{"compound": "Au (001) on rutile-type GeO2 (110)", "method": "ML-r2SCAN+rVV10", "remark": "this method failed a lab check", "work of separation [J/m²]": 0.89}
{"compound": "Ba(110) on WO3(001) (monoclinic tungsten trioxide structure)", "method": "ML-r2SCAN+rVV10", "remark": "this method failed a lab check", "work of separation [J/m²]": 2.83}
{"compound": "Pt3Sn (111) on N-terminated Ti3AlN (001)", "method": "ML-r2SCAN+rVV10", "remark": "this method failed a lab check", "work of separation [J/m²]": 3.32}
{"compound": "Hf (0001) on C-terminated WC (0001)", "method": "ML-r2SCAN+rVV10", "remark": "this method failed a lab check", "work of separation [J/m²]": 6.59}